monolayer MoSe2 on ZrSiS | ML-r2SCAN+rVV10 | Wad (unrelaxed): 0.30 J/m2
1L-GeS/Os(0001) interface | ML-r2SCAN+rVV10 | Wad (unrelaxed): 2.40 J/m2
monolayer GaS on Tl(10-10) | ML-r2SCAN+rVV10 | Wad (unrelaxed): 0.29 J/m2
1L-PtSe2/PtTe interface | ML-r2SCAN+rVV10 | Wad (unrelaxed): 0.35 J/m2